Estimates, from a fitted model

Columns: ML-estimated band gap [electron-volts]; ML-estimated melting temperature [K]; ML-estimated bulk modulus B [GPa]; ML-estimated average volume per atom [Å³]; ML-estimated characteristic Debye temperature [K]
MnCa0.2C1.8S2N2, 4.01, 770, 23.8, 18.6, 264
Cd$_{2}$GaAgTe$_{4}$, 1.17, 1100, 40.2, 31, 168
NdNiCu$_{0.4}$Ag$_{0.6}$S$_{3.5}$, 0.93, 1300, 75, 19.2, 281
CaLa$_{2}$O$_{6}$, 4.31, 2000, 107, 14.4, 401
KHgInS$_{3}$ (F$\bar{4}$3m), 2.53, 1000, 28.8, 27, 173
AlCuP$_{2}$S$_{6}$, 2.89, 900, 36.1, 19.8, 269
CuAl$_{0.88}$In$_{0.12}$Te$_{2}$, 1.91, 1200, 51, 27, 224
Cu2MnMo2S7Si, 1.34, 1300, 79, 18.1, 314
AgInGeS4, 2.58, 1100, 36.7, 23, 221
SnS$_{0.1}$Te$_{0.9}$, 0.27, 980, 37.6, 31, 195
Bi1.9Gd0.1Te3, 0.23, 910, 35.0, 34, 159
AlP0.2Sb0.8, 1.61, 1400, 63, 27, 315
K$_{2}$Ca$_{3}$Ta$_{2}$SiO$_{11}$, 4.89, 1900, 97, 14.1, 439
Al$_{0.06}$In$_{0.94}$CuS$_{2}$, 1.56, 1300, 69, 21, 279
Zn0.4Hg0.6S, 1.50, 1200, 63, 23, 208
Tl6SnSSe8, 1.15, 700, 25.0, 29, 131
Cs$_{2}$PdSe$_{2}$ (Immm), 1.55, 1000, 28.4, 33, 148
Cs$_{2}$Y$_{2}$Tl$_{2}$Cd$_{3}$Te$_{8}$, 1.58, 1100, 19.4, 36, 132
Si$_{0.95}$Sn$_{0.05}$, 0.96, 1400, 90, 21, 560
KTb$_{2}$AgSe$_{4}$, 1.78, 1500, 48.0, 27, 210
Ba8Ga10B12O41, 4.59, 1500, 73, 13.0, 369
TmPrW$_{2}$Te$_{8}$, 0.27, 1500, 47.0, 29, 176
NdY2TlTe5, 0.99, 1600, 35.8, 34, 173
Ge$_{0.92}$Fe$_{0.08}$S, 1.36, 870, 36.7, 21, 280